Fm-3m RbI (100) covered by Fm-3m TaN (100), coincidence cell 2 / ML-r²SCAN+rVV10 with HSE06 band edges (remark: this method failed a lab check) / φ_Bn: 0.73 eV
LaPtNbO6 in F-43m, (100) surface / ML-DFT (r2SCAN) / E_surf: 1.22 J m⁻²
Sm on a Cd2SeTe (110) substrate / ML-DFT (r2SCAN) / interface energy per unit area: -2.86 J m⁻²
Zr2TiO6 in Fddd, #70 / ML-hybrid DFT (HSE06) / clamped-ion dielectric permittivity ε(∞): 4.33
CaPtP in I4_1md, #109, (P_Pt + Pt_P) defect complex, charge: 0 / ML-DFT (r2SCAN) / antisite pair formation energy (nearby sites): 1.61 eV
I4/mcm RbN3(100) on P42/mnm SnO2(101) / ML-r²SCAN+rVV10 with HSE06 band edges / valence band step from the substrate to the film: 0.73 eV
CrSi on a Si (001) substrate, with Be segregated at the interface / ML-r²SCAN with HSE06 band edges (remark: this method failed a lab check) / φ_Bn: 0.58 eV
GdSi2 on diamond(001) / ML-r²SCAN with HSE06 band edges (remark: this method failed a lab check; 4f levels left out) / φ_Bn: 4.39 eV
F-43m GaSb (110) covered by Fm-3m Ir (111) / ML-r²SCAN+rVV10 with HSE06 band edges (remark: this method failed a lab check) / φ_Bn: 0.24 eV
Fm-3m NaCl (100) covered by P6_3/mmc NiSb (10-10) / ML-r²SCAN+rVV10 with HSE06 band edges (remark: this method failed a lab check) / φ_Bn: 3.80 eV
β-Ga2O3/β-In0.5Al0.5GaO3 heterojunction on a (001) β-Al1.25Ga0.75O3 substrate / an ML model of a dielectric-dependent hybrid + SOC (remark: this method failed a lab check) / valence band step from the second layer to the first layer: -0.33 eV
Sb(0001) on AlPO4(10−12) (berlinite structure) / ML-r²SCAN+rVV10 with HSE06 band edges / φ_Bn: 2.64 eV
amorphous LiInSe (atomic ratio Li:In:Se = 25:4:71) / ML-r²SCAN with HSE06's shift (remark: a learned potential made the glass; this method failed a lab check) / predicted optical band gap (Tauc): 1.63 eV
(110)-oriented CaLa8Rh4 surface in C2/m, #12 / ML-DFT (r2SCAN) / vacuum work function: 2.60 eV
amorphous B–Ca–Si–O–N (22 at.% B, 11 at.% Ca, 9.3 at.% Si, 47.9 at.% O and 9.8 at.% N) / ML-r²SCAN+rVV10 (remark: a learned potential made the glass) / formation energy relative to the pure elements: -2.55 eV atom⁻¹
Ra3SrSiP2S10 in P-1, #2 / ML-r²SCAN+rVV10 / hole effective mass: 2.42 m0